Compound  Functional  Remark  n-type SBH [eV]
PtCoO<sub>2</sub>(0001)/GaF<sub>3</sub>(0001)  ML-r2SCAN+rVV10 with HSE06 band edges  this method failed a lab check  2.16
Ti<sub>3</sub>AlN(100)/SrHfO<sub>3</sub>(010)  ML-r2SCAN+rVV10 with HSE06 band edges  this method failed a lab check  1.55
NbC(100)/Ca<sub>2</sub>SnO<sub>4</sub>(010)  ML-r2SCAN+rVV10 with HSE06 band edges  this method failed a lab check  0.94
Ag(111)/MgAl<sub>2</sub>O<sub>4</sub>(111)  ML-r2SCAN+rVV10 with HSE06 band edges  this method failed a lab check  4.04
Y<sub>2</sub>C(0001)/CuRhO<sub>2</sub>(01-12)  ML-r2SCAN+rVV10 with HSE06 band edges  this method failed a lab check  1.07
NiSi(001)/WO<sub>3</sub>(001)  ML-r2SCAN+rVV10 with HSE06 band edges  this method failed a lab check  -0.82
Ti<sub>4</sub>O<sub>5</sub>(100)/Ag<sub>4</sub>SiO<sub>4</sub>(101)  ML-r2SCAN+rVV10 with HSE06 band edges  this method failed a lab check  0.45
I4/mmm VNi3(101) on R-3 BaSnF6(10-10)  ML-r2SCAN+rVV10 with HSE06 band edges  this method failed a lab check  0.91
Ag(111)/monoclinic Ga<sub>2</sub>O<sub>3</sub>(100), lattice match 2  ML-r2SCAN+rVV10 with HSE06 band edges  this method failed a lab check  0.26
hexagonal NbN(10-10)/Sc<sub>2</sub>O<sub>2</sub>S(0001), lattice match 2  ML-r2SCAN+rVV10 with HSE06 band edges  this method failed a lab check  1.92
Ni<sub>3</sub>P(101)/AlGaN<sub>2</sub>(010) [wurtzite (10-10)]  ML-r2SCAN+rVV10 with HSE06 band edges  this method failed a lab check  2.18
Zr<sub>2</sub>Si(101)/RuTe<sub>2</sub>(100)  ML-r2SCAN+rVV10 with HSE06 band edges  this method failed a lab check  -0.36
TiAl<sub>3</sub>(001)/CuBSe<sub>2</sub>(101)  ML-r2SCAN+rVV10 with HSE06 band edges  this method failed a lab check  1.53
Hf(10-10)/Sr<sub>3</sub>Ti<sub>2</sub>O<sub>7</sub>(001)  ML-r2SCAN+rVV10 with HSE06 band edges  this method failed a lab check  -0.05
Cr(111)/Cu<sub>2</sub>CdSiS<sub>4</sub>(110)  ML-r2SCAN+rVV10 with HSE06 band edges  this method failed a lab check  1.03
NdMg<sub>2</sub>(111)/SrZn<sub>2</sub>As<sub>2</sub>(10-11)  ML-r2SCAN+rVV10 with HSE06 band edges  this method failed a lab check; 4f levels left out  0.44